Surrogate-model predictions

Task: estimate the ML-r2SCAN+rVV10 result for Pm-3m BaSnO3(110) on Pnma CaZrO3(001).
Answer: work of separation 3.07 J m-2

Task: estimate the ML-r2SCAN+rVV10 result for Fd-3m NdPt2(100) on I-4 ZnAl2Se4(001) (remark: this method failed a lab check: work of separation).
Answer: work of separation 2.01 J m-2

Task: estimate the ML-r2SCAN+rVV10 result for a trigonal SrMg$_2$As$_2$(10$\bar{1}$1)/orthorhombic K$_2$PtS$_2$(011) junction.
Answer: work of separation 0.41 J m-2

Task: estimate the ML-r2SCAN+rVV10 result for P-3m1 TiSe2(0001) on Pmmn Cu3Sn(100).
Answer: work of separation 0.7 J m-2

Q: What does ML-r2SCAN+rVV10 give for a tetragonal Ti$_5$Si$_4$(001)/tetragonal MgSb$_2$O$_6$(100) junction (remark: this method failed a lab check: work of separation)?
A: The work of separation is 3.82 J m-2.

Task: estimate the ML-r2SCAN+rVV10 result for a tetragonal NbGa$_3$(001)/tetragonal BaSe$_3$(001) junction (remark: this method failed a lab check: work of separation).
Answer: work of separation 1.57 J m-2

Task: estimate the ML-r2SCAN+rVV10 result for a cubic Ag(111)/orthorhombic CaTiO$_3$(100) junction (remark: this method failed a lab check: work of separation).
Answer: work of separation 0.77 J m-2

Q: What does ML-r2SCAN+rVV10 give for a tetragonal CrO$_2$(100)/cubic NbIr$_3$(100) junction?
A: The work of separation is 2.9 J m-2.